These calculated values have been blurred a little, so none is exact

Within approximate hybrid DFT (HSE06), interstitial N next to interstitial O in 4H-SiC in P63mc (remark: N_i–O_i can rearrange into a lower defect; N_i can rearrange into a lower defect) is found to have a complex binding energy (positive means attraction) for Fermi energy at the conduction band edge of 0.61 eV.
Within approximate hybrid DFT (HSE06), a complex of a Te-on-Sb substitution and a Si-on-Sb substitution in zinc-blende gallium antimonide is found to have a complex binding energy (positive means attraction) for Fermi energy at the conduction band edge of 0.06 eV.
Within approximate hybrid DFT (HSE06), a complex of a Ga-on-Al substitution and a Ca-on-Al substitution in sapphire (alumina) is found to have a complex binding energy (positive means attraction) for neutral defects of 0.12 eV.
Within approximate hybrid DFT (HSE06), a complex of a Si-on-Sc substitution and a N-on-O substitution in cubic scandium oxide in Ia3̄ is found to have a (+2/+3) level relative to the valence band maximum of 1.71 eV.
C on O's site next to Mg on Hf's site in HfZrO4 in Pc (an ordered alloy) was studied in approximate hybrid DFT (HSE06) (remark: the host may rearrange around C_O–Mg_Hf(+4); C_O–Mg_Hf(+4) may not be converged; the host may rearrange around C_O(+6); C_O(+6) may not be converged), where its complex binding energy (positive means attraction) for C_O•••••• + Mg_Hf′′ ⇌ (C_O-Mg_Hf)•••• equals 2.97 eV.
Snᵢ migration in ordered zinc-blende SiGe (net charge 0) was studied in approximate hybrid DFT (HSE06), where its barrier to long-range migration in three dimensions equals 1.36 eV.
A complex of a Sc-on-Mg substitution and a B-on-Mg substitution in B1 magnesium oxide was studied in approximate hybrid DFT (HSE06) (remark: B_Mg–Sc_Mg(-2) has rearranged away from the named sites), where its (−2/−1) level relative to the valence band maximum equals 5.54 eV.
Within approximate hybrid DFT (HSE06), vacancy-mediated Sn diffusion on the Zn sublattice in zinc-blende ZnTe (net charge 0) is found to have a barrier to long-range migration in three dimensions of 1.06 eV.
Within approximate hybrid DFT (HSE06), a complex of an O-on-N substitution and a Ge-on-Al substitution in 2H-aluminum nitride is found to have a (0/+2) level relative to the valence band maximum of 3.18 eV.
Within approximate hybrid DFT (HSE06), B on N's site next to C on N's site in h-BN in P63/mmc is found to have a complex binding energy (positive means attraction) for B_N× + C_N′ ⇌ (B_N-C_N)′ of 0.63 eV.
Zn migration by the interstitial mechanism in GaP in F-43m (zinc-blende, charge 0) was studied in approximate DFT (r2SCAN), where its barrier to long-range migration in three dimensions equals 0.9 eV.
Mg on In's site in bixbyite In2O3 in Ia-3 was studied in approximate hybrid DFT (HSE06), where its (−1/0) level relative to the valence band maximum equals 1.01 eV.
Within approximate hybrid DFT (HSE06), a complex of a Ga-site vacancy and a S-on-N substitution in wurtzite gallium nitride (remark: S_N–v_Ga can rearrange into a lower defect) is found to have a (−2/−1) level relative to the valence band maximum of 1.57 eV.
A complex of a S-on-As substitution and a Cu-on-Ga substitution in ZB gallium arsenide was studied in approximate hybrid DFT (HSE06), where its (−1/0) level relative to the valence band maximum equals 0.57 eV.
A complex of substitutional As and substitutional As in diamond cubic silicon in Fd3̄m was studied in approximate hybrid DFT (HSE06), where its (+1/+2) level relative to the valence band maximum equals 0.8 eV.
Within approximate hybrid DFT (HSE06), a complex of an O-site vacancy and a La-on-Hf substitution in m-hafnium oxide is found to have a complex binding energy (positive means attraction) for La_Hf′ + V_O′ ⇌ (La_Hf-V_O)′′ of 0.31 eV.